Calculated results with some random noise added

theta-Al2O3, gallium–magnesium defect pair (Ga_{Al}–Mg_{Al}) | approximate hybrid DFT (HSE06) | (0/1-) defect level above the top of the valence band 0.35 eV
4H-SiC, aluminum–phosphorus defect pair (Al_{Si}–P_{C}) | approximate hybrid DFT (HSE06) | pair binding energy (energy cost of separating the pair) for Al_{Si}[1-] + P_{C}[1+] -> (Al_{Si}–P_{C})[0] 0.23 eV